According to ML-r2SCAN+rVV10, a WC(11-20)/cubic CdS(110) junction has an interface dipole potential of 0.12 eV.